Estimates, from a fitted model

# ML-estimated ε_0; ML-estimated formation enthalpy [eV/atom]
Bi2Se2Cu2O3: 65, -0.81
Cs2H10SeN2O14: 5.2, -0.92
Cd4Te6I6O13: 12.5, -1.02
FeCo2O3.8S0.2: 13.3, -1.49
SrSm2ZnO5: 20.6, -3.21
NaZn2N2HO8: 6.7, -1.03
LiZnHSO5: 7.5, -1.78
SrMn2F6: 6.9, -3.36